Surrogate-model predictions

Formula  Method  Work of separation per unit area [J/m²]
Ga(111) covered by NbC(100)  surrogate r²SCAN+rVV10  1.54